Estimated by a model fitted to DFT

[estimated r²SCAN+rVV10] R-3m RbLaS2(10-14) grown on Pmc2_1 AlInN2(100) [wurtzite (11-20)]: work of interfacial separation = 0.8 J m-2
[estimated r²SCAN+rVV10] P4/mbm Mo3B2(100) on Im-3m Na(100): work of interfacial separation = 1.6 J m-2
[estimated r²SCAN+rVV10] Pm-3m NdCd(100) on P21/c ZnAs2(100) (remark: this method failed a lab check: work of separation): work of interfacial separation = 2.3 J m-2
[estimated r²SCAN+rVV10] Fm-3m KH(110) grown on F-43m InP(100): work of interfacial separation = 1.3 J m-2
[estimated r²SCAN+rVV10] Fd-3m ScNi2(100) grown on P4_12_12 TeO2(100) (remark: this method failed a lab check: work of separation): work of interfacial separation = 4.2 J m-2
[estimated r²SCAN+rVV10] P4_2/mnm SnO2(110) grown on Fm-3m NaF(100): work of interfacial separation = 0.9 J m-2
[estimated r²SCAN+rVV10] Pm-3m NdCd(110) grown on R-3m Sb(0001): work of interfacial separation = 1.3 J m-2
[estimated r²SCAN+rVV10] Fm-3m Au(111) grown on Cmcm BaPd(010): work of interfacial separation = 1.6 J m-2
[estimated r²SCAN+rVV10] film of Al(111) on Ca-terminated orthorhombic perovskite-type CaZrO3(010) (remark: this method failed a lab check: a work of adhesion's change between two substrates): work of separation (WoS) = 1.2 J m-2
[estimated r²SCAN+rVV10] Pna2_1 BeSiN2(100) grown on I4/mmm Rb2HgO2(110): work of interfacial separation = 1.4 J m-2
[estimated r²SCAN+rVV10] film of In(101) on rutile-type RuO2(101) (remark: this method has passed no lab check, and failed one on pairs that react): work of separation (WoS) = 1.6 J m-2
[estimated r²SCAN+rVV10] P6_222 TaGe2(0001) grown on Cmcm Ca3VN3(010) (remark: this method failed a lab check: work of separation): work of interfacial separation = 1.8 J m-2
[estimated r²SCAN+rVV10] C2/c Cu6Sn5(110) on Pmmn TaNi3(001): work of interfacial separation = 3.2 J m-2
[estimated r²SCAN+rVV10] P-3m1 SiTe2(0001) on F-43m GaAs(110) (remark: this method failed a lab check: work of separation): work of interfacial separation = 0.2 J m-2
[estimated r²SCAN+rVV10] Pm-3m NbIr3(110) grown on P-4m2 InGaSb2(100) [zincblende (110)] (remark: this method failed a lab check: work of separation): work of interfacial separation = 3 J m-2
[estimated r²SCAN+rVV10] P6_3/mmc Mg(10-10) grown on I4_1md NbP(101): work of interfacial separation = 2.2 J m-2
[estimated r²SCAN+rVV10] Cmcm YSi(010) grown on I4/mcm CoSn2(101): work of interfacial separation = 1.9 J m-2
[estimated r²SCAN+rVV10] Fm-3m Au(100) grown on P-3m1 La2O2S(0001) (remark: this method failed a lab check: work of separation): work of interfacial separation = 0.9 J m-2
[estimated r²SCAN+rVV10] I4/m Ga2Te5(100) on Fm-3m CaF2(111): work of interfacial separation = 0.2 J m-2
[estimated r²SCAN+rVV10] Pnma GdScO3(001) on Pnma LaCrO3(001): work of interfacial separation = 3.3 J m-2
[estimated r²SCAN+rVV10] Fm-3m BaF2(110) grown on P-4m2 CdZnTe2(112) [zincblende (110)]: work of interfacial separation = 0.6 J m-2
[estimated r²SCAN+rVV10] Cmce CoGe2(110) on Pm-3m BaNbO3(100): work of interfacial separation = 2.1 J m-2
[estimated r²SCAN+rVV10] I4/mcm Cr5B3(112) on Pmn21 Cu2CdGeS4(010) (remark: this method failed a lab check: work of separation): work of interfacial separation = 2.8 J m-2
[estimated r²SCAN+rVV10] P6_3/mmc ScTe(10-10) grown on Pnma ZrPtGe(001): work of interfacial separation = 1.6 J m-2